Within ML-r2SCAN+U, Sc2Nb2F13 (P1, #1) is found to have a heat of formation of -3.68 eV/atom.
Li2BaMg2SiTe2 (R-3m, #166) was studied in ML-r²SCAN, where its predicted energy band gap equals 0.89 eV.
Zn3ZrHf2N6 (Cc, #9) was studied in ML-r2SCANh, where its εs equals 24.9.
A pair of Al_Cu and Cu_Al antisite defects in CuAl6 (Cmcm, #63) (charge: 0) was studied in ML-r²SCAN, where its close anti-site pair energy equals 0.75 eV.